Learned estimates of DFT results (not calculations).

[ML-r²SCAN] CdLa2Al2S7 (space group P1), (11-1) surface: r2SCAN-calculated oxygen adsorption energy ΔE_O = 0.57 eV
[ML-RPBE] Nb6FeRh (space group Pm-3), (312) surface: Ead of C using RPBE = 0.73 eV
[an ML model of the study of adsorption in HSE06+D4 (starting from r²SCAN's structures)] Ti4PdMgN2 (space group P2/m, #10), (001) surface plane: H adsorption energy (HSE06+D4) = -0.64 eV
[ML-RPBE] MgSi4Ni2BiAu2 (space group F-43m, #216), (100) surface plane: energy of adsorption of CH3 (GGA-RPBE) = 0.59 eV
[an ML model of the study of adsorption in HSE06+D4 (starting from r²SCAN's structures)] Mg2Mn3O8 (space group P21/c, #14), (10-2) surface plane: adsorption energy E_ads of CO calculated using HSE06 with the D4 dispersion correction = -0.80 eV
[an ML model of the study of adsorption in HSE06 (starting from r²SCAN+rVV10's structures)] Sc3Nb3Ge5 (space group C2/m), (100) surface: energy of adsorption of COOH from the Heyd–Scuseria–Ernzerhof (HSE06) functional = -2.34 eV
[ML-r²SCAN] CaTi2O (space group Cmmm), (021) surface: r2SCAN-calculated fluorine adsorption energy ΔE_F = -3.19 eV
[ML-RPBE] Mg5Ag4Ga (space group P4/mmm), (210) surface: Ead of N using RPBE = 0.27 eV
[ML-RPBE] Pb2Co12As7 (space group P-6, #174), (10-10) surface plane: Ead of H using RPBE = -0.44 eV
[an ML model of the study of adsorption in HSE06 (starting from r²SCAN's structures)] LiTiRhSi (space group F-43m, #216), (110) surface plane: nitrogen adsorption energy calculated with the HSE06 hybrid functional = -2.15 eV
[an ML model of the study of adsorption in HSE06+D4 (starting from r²SCAN's structures)] MgSiAs2 (space group I-42d), (110) surface: O adsorption energy (HSE06+D4) = -0.08 eV
[ML-r²SCAN] MnCo3Ga4 (space group I4/mmm, #139), (001) surface plane: energy of adsorption of CO (r²SCAN meta-GGA) = -1.56 eV
[ML-RPBE] YNiZr5 (space group P4/mmm), (001) surface: Ead of N using RPBE = -3.13 eV
[ML-RPBE] CaIrIn (space group Pnma), (101) surface: Ead of H using RPBE = -0.57 eV
[ML-RPBE] Co2LiSi (space group Fm-3m, #225), (111) surface plane: energy of adsorption of CH3 (GGA-RPBE) = 0.38 eV
[ML-r²SCAN] FeScO3 (space group R-3), (11-20) surface: r2SCAN-calculated hydrogen adsorption energy ΔE_H = -0.63 eV
[an ML model of the study of adsorption in HSE06 (starting from r²SCAN's structures)] SbFe2 (space group I4/mmm, #139), (112) surface plane: fluorine adsorption energy calculated with the HSE06 hybrid functional = -0.44 eV
[ML-r²SCAN] Co6InAs4 (space group P-6m2, #187), (11-20) surface plane: r2SCAN-calculated hydrogen adsorption energy ΔE_H = -0.71 eV
[ML-r²SCAN] LuAl2Tl (space group Fm-3m, #225), (110) surface plane: energy of adsorption of CH3 (r²SCAN meta-GGA) = 0.33 eV
[ML-RPBE] La4As3Te (space group Pmmm), (001) surface: energy of adsorption of OH (GGA-RPBE) = -1.04 eV
[ML-r²SCAN] Ho3N2 (space group P-3m1, #164), (01-11) surface plane: energy of adsorption of CO (r²SCAN meta-GGA) = -2.96 eV
[an ML model of the study of adsorption in HSE06+D4 (starting from r²SCAN's structures)] K8Mg3Ni4Sn3S18 (space group P21/c, #14), (001) surface plane: adsorption energy E_ads of OH calculated using HSE06 with the D4 dispersion correction = 0.86 eV
[an ML model of the study of adsorption in HSE06 (starting from r²SCAN+rVV10's structures)] Hg3Be4Te7 (space group C2, #5), (100) surface plane: hydrogen adsorption energy calculated with the HSE06 hybrid functional = 1.14 eV
[ML-RPBE] Mg2Zr5C3 (space group R-3m, #166), (21-31) surface plane: Ead of N using RPBE = -2.54 eV
[ML-BEEF-vdW, on RPBE's structures] ThPtCN (space group P4/nmm), (001) surface: E_ads of CO (BEEF-vdW) = -0.79 eV
[an ML model of the study of adsorption in HSE06 (starting from r²SCAN's structures)] Fe2Al2Si3 (space group Fmm2), (131) surface: oxygen adsorption energy calculated with the HSE06 hybrid functional = -1.49 eV
[an ML model of the study of adsorption in HSE06+D4 (starting from r²SCAN's structures)] MgNb2Al4Pt2O16 (space group Cmcm, #63), (010) surface plane: adsorption energy E_ads of CO calculated using HSE06 with the D4 dispersion correction = -1.17 eV
[ML-r²SCAN] Rh4Ga13 (space group C2/m, #12), (20-1) surface plane: r2SCAN-calculated fluorine adsorption energy ΔE_F = -1.20 eV
[ML-RPBE] Th4AuBi2As (space group P4/mmm), (102) surface: Ead of O using RPBE = -2.46 eV
[ML-RPBE] Sr2ZnMg2 (space group Immm, #71), (011) surface plane: energy of adsorption of CO (GGA-RPBE) = -0.83 eV
[ML-RPBE] CaFeN3 (space group Pmma, #51), (001) surface plane: Ead of O using RPBE = 0.26 eV
[ML-RPBE] Tb2Mg3Cd4S10 (space group P2/c, #13), (010) surface plane: Ead of H using RPBE = 0.90 eV